Calculated results with some random noise added

monoclinic HfO2, La_Hf-H_i complex
functional: approximate HSE06
remark: the host may rearrange around La_Hf–H_i(+2)
ε(+2/+1) − E_V: 0.16 eV

4H-SiC, interstitial N beside substitutional O on the C sublattice
functional: approximate HSE06
remark: O_C–N_i(+1) can rearrange into a lower defect; O_C–N_i(0) can rearrange into a lower defect; O_C–N_i can rearrange into a lower defect
transition level for +1/0 relative to the VBM: 2.23 eV

In0.5Ga0.5As, with In and Ga in alternate (001) planes (the real alloy is mostly random), Sn replacing an In atom next to a missing In atom
functional: approximate HSE06
remark: Sn_In–v_In can rearrange into a lower defect; v_In can rearrange into a lower defect
fixed-charge binding energy for Sn_In(+1) + v_In(-1) → Sn_In–v_In(0): 0.83 eV

monoclinic ZrO2, Si_Zr-Ti_Zr pair
functional: approximate HSE06
remark: the host may rearrange around Si_Zr–Ti_Zr(+2)
transition level above valence band (+2/+1): 0.4 eV

wurtzite GaN, F_N substitutional defect as a nearest neighbour of S at a site normally held by N
functional: approximate HSE06
thermodynamic charge transition level (+3/+1) from the valence band: 2.09 eV

hexagonal BN, Si on the B sublattice adjacent to the Al_B substitutional defect
functional: approximate HSE06
binding energy (positive if they attract) (Al_B(0) + Si_B(-1) → Al_B–Si_B(-1)): 1.17 eV

sphalerite-type CdTe, In on Cd's site next to Na on Cd's site
functional: approximate HSE06
energy released by the reaction In_Cd(+1) + Na_Cd(-1) → In_Cd–Na_Cd(0): 0.55 eV

diamond cubic Si, complex of aluminum on the silicon site and tellurium replacing a silicon atom
functional: approximate HSE06
binding energy (positive if they attract) (Al_Si(-1) + Te_Si(+2) → Al_Si–Te_Si(+1)): 1.09 eV

HfZrO4 (space group Pc), W substituting for Hf immediately neighbouring the Hf vacancy, an ordered alloy
functional: approximate HSE06
remark: W_Hf–v_Hf(-5) may not be converged; some electrons of W_Hf–v_Hf(-7) may be the host's own; W_Hf–v_Hf(-7) may not be converged; W_Hf–v_Hf can rearrange into a lower defect; a level of W_Hf–v_Hf may be missing
transition level for -5/-7 relative to the VBM: 5.19 eV

rhombohedral LiTaO3, Pt_int in charge state 0
functional: approximate r2SCAN
migration energy (along [2 1 1]): 0.98 eV

α-Al2O3, La_Al-Cu_i pair
functional: approximate HSE06
remark: La_Al–Cu_i(+4) may not be converged
stabilization energy of the pair in La_Al(+1) + Cu_i(+3) → La_Al–Cu_i(+4): -0.23 eV

α-quartz SiO2, B substituting for Si paired with a K atom at an interstitial site
functional: approximate HSE06
energy released by the reaction B_Si(-1) + K_i(+1) → B_Si–K_i(0): 1.26 eV

wurtzite AlN (space group P63mc), Hf at a site normally held by Al next to Sc on the Al sublattice
functional: approximate HSE06
binding energy (positive if they attract) (Hf_Al(0) + Sc_Al(0) → Hf_Al–Sc_Al(0)): 0.65 eV

sinoite (Si2N2O), H interstitial next to an extra, interstitial H atom
functional: approximate HSE06
+2/0 ionization level above the VBM: 2.43 eV

anatase TiO2, Y at a site normally held by Ti immediately neighbouring N at a site normally held by O
functional: approximate HSE06
remark: N_O–Y_Ti(+6) may not be converged; the host may rearrange around N_O–Y_Ti(+6); the host may rearrange around N_O(+7); N_O(+7) may not be converged; the host may rearrange around Y_Ti(+1)
binding energy (positive if they attract) (Fermi level at the host's own trapped hole's level): -0.92 eV

zinc-blende InP, selenium substituting for phosphorus next to an indium vacancy
functional: approximate HSE06
remark: Se_P–v_In can rearrange into a lower defect; v_In can rearrange into a lower defect
binding energy for Se_P(+1) + v_In(-3) → Se_P–v_In(-2): 1.69 eV